* Na2MnTeO6 [P-31c], W on Te's site: an ML model of the study of a defect (r2SCAN, against HSE06's band edges, with one trapped carrier's self-interaction removed) (remark: further charges may be stable) formation energy of the defect with the Fermi level at mid-gap, under growth conditions that favour it 0.80 eV
* CaO4Zn3 [No. 8], Gd-on-Zn substitution (GdZn), in the growth that favours it most: ML-r2SCAN with HSE06 band edges (remark: further charges may be stable) midgap formation energy -0.87 eV